compound  symmetry  theory  remark  result
ordered ZnTe₀.₂₅Se₀.₅S₀.₂₅  No. 82  ML-HSE06+D3  -  estimated energy band gap 2.4 eV
YGaSe (2L)  -  ML-r2SCAN+rVV10  this method failed a lab check  work of separation 0.33 J m⁻²